A fitted model's guesses for known or invented materials (not simulated directly).

TlGdBeF6 (P21/m, no. 11) by ML-r²SCAN + spin-orbit coupling → conduction-band spin-splitting coefficient α 0.000 eV Å
Sr2CuAg3 (P2/c) by ML-r2SCAN → mean sound speed 1.9 km/s